Machine-learning estimates, not calculations

ML-estimated HSE06 predicts that the F interstitial complexed with a S dopant on a N site in wurtzite GaN has a binding energy E_b (S(N)[+1] + F(i)[+1] → (S(N)–F(i))[+2], energy cost of separating the pair) of -0.28 eV.
ML-estimated r²SCAN predicts that interstitial Mo (Mo(i)) diffusion in zinc-blende GaP (+1 charge state) has a migration barrier of 1.24 eV.
surrogate HSE06 gives the Li interstitial complexed with the H interstitial in diamond cubic Si in Fd-3m, #227 a binding energy E_b (H(i)[+1] + Li(i)[+1] → (H(i)–Li(i))[+2], energy cost of separating the pair) of -0.31 eV.
ML-HSE06 gives a N dopant on an O site complexed with a Cl dopant on an O site in bixbyite In2O3 in Ia-3, #206 a binding energy E_b (Cl(O)[+1] + N(O)[−1] → (Cl(O)–N(O))[0], energy cost of separating the pair) of 0.59 eV.